Calculated results with some random noise added

Q: What does approximate HSE06 give for the C$_{\mathrm{O}}$–Si$_{\mathrm{Zr}}$ complex in baddeleyite (ZrO$_{2}$) (remark: the host may rearrange around C_O–Si_Zr(+6); C_O–Si_Zr(+6) may not be converged; C_O(+6) may not be converged)?
A: The association energy for Fermi level at the host's own trapped hole's level (energy cost of separating the pair) is 1.65 eV.